Within ML-HSE06, RaSr3Ga2Nb2O12 (space group P4/nmm) is found to have an estimated energy band gap of 4.6 eV.
V2SiF6 (space group P-1) was studied in ML-r2SCAN+rVV10, where its hole eff. mass equals 14 m₀.
Within ML-r2SCAN with HSE06's shift, a-Sn27Si30P43 (remark: a learned potential made the glass; this method failed a lab check) is found to have an estimated Tauc-plot optical bandgap of 0.8 eV.
ScTi3Re2Tc3Te3 (space group P-4m2) was studied in ML-r²SCAN, where its shear modulus G equals 88 GPa.